In place of calculations or measurements, all entries below give a machine-learned model's estimate of what the named method would yield. Some random noise has been added.

In ML-predicted r2SCAN, the dopant segregation energy associated with an interface between Hf2Ga and SiGe(001) containing In on the Si sublattice (remark: an idealized interface) is about -0.9 eV.
If you need the relaxed interfacial work of separation for a film of Pt(111) on rutile-type IrO2(110) with 6.3e14 S atoms per square centimetre at the interface (remark: this method has passed no lab check, and failed one on pairs that react), ML-predicted r2SCAN+rVV10 gives 1.0 J/m2.
Within ML-predicted r2SCAN+rVV10, the work of separation after relaxation for Sn(100) on LiTaO3(10-10) (lithium niobate structure) with Mg impurities at 2.8e14 cm⁻² trapped beneath the film (remark: this method failed a lab check: a work of adhesion's change between two substrates) comes to 1.1 J/m².
ML-predicted r2SCAN | an extra Au atom between lattice sites at the junction of V (bcc) and Ge(110) (remark: an idealized interface) | segregation energy (minimum dopant energy over interface sites minus its energy within the semiconductor) | -2.1 eV
Result for the 1NN complex of Fe occupying one Si site with vanadium at an interstitial site in SiGe, ordered as zinc blende (the real alloy is random) (remark: all defects neutral), ML-predicted HSE06 level, pair binding energy: 2.4 eV.
For the work of separation after relaxation of an interface holding C at a coverage of 3/4 ML between Ni(001) and β-gallia-type Ga2O3(010) (remark: not checked against measurements), ML-predicted r2SCAN yields about 1.11 J/m2.
For the defect in germanium made by adding the Pt_i defect to the vacancy-centred B2V cluster, the trapping energy (energy released when the neutral cluster binds one more neutral interstitial) expected from ML-predicted HSE06 is about 4.35 eV.
ML-predicted HSE06 | Se occupying one Si site as a nearest neighbour of interstitial vanadium in SiGe, ordered as zinc blende (the real alloy is random) | binding energy (separated minus paired, all defects neutral) | 0.7 eV
Applied to the interface between Pt(111) and andalusite-type Al2SiO5(001) containing a sheet density of 1.2e15 H atoms per cm² (remark: not checked against measurements), ML-predicted r2SCAN gives the relaxed separation work (lower of the values for leaving the impurity on the film or on the substrate) as about 0.28 J/m2.
For a system consisting of an interface holding 6.4e14 S atoms per square centimetre between In(101) and ZrSi2(001) (C49 structure) (remark: this method has passed no lab check, and failed one on pairs that react), the ML-predicted r2SCAN+rVV10 work of separation is about 0.64 J/m2.
As for Ag(111) deposited over 12.3 N atoms per square nanometre on rock salt-type TaN(001) (remark: not checked against measurements), the interfacial work of separation with ML-predicted r2SCAN comes out at about 0.6 J/m².
Method: ML-predicted r2SCAN; property: segregation energy (final minus initial energy as the dopant leaves the semiconductor interior for the best interface site); structure: the B interstitial where NiGe meets SiGe(001) (remark: an idealized interface); value: -3.77 eV.
Going by ML-predicted HSE06, the vacancy-dopant cluster binding energy (amount by which the neutral cluster lies below all its isolated neutral parts) for a cluster of two Al and one Sn substituted next to a vacancy in germanium should be 2.0 eV.
Result for substitutional Cr on the Sn site with the P_O substitutional defect as its nearest neighbour in SnO2 (remark: all defects neutral), ML-predicted HSE06 level, defect-pair binding energy: 1.35 eV.
As for Na at an interstitial site and a vacancy on the Ga sublattice in adjacent positions in the zinc-blende GaSb lattice, the binding energy (energy released when two neutral defects form a neutral pair) with ML-predicted HSE06 comes out at 1.45 eV.
At the ML-predicted HSE06 level, the pair stabilization energy (energy saved by combining two neutral defects into a neutral complex) for the Sc-on-La substitution with interstitial Cu as its nearest neighbour in hexagonal La2O3 is 1.14 eV.
Within ML-predicted HSE06, the incremental interstitial binding energy for the complex formed when one Zr atom in an interstitial position joins the GaV complex in Si (Fd-3m) (remark: all defects neutral) comes to 2.9 eV.
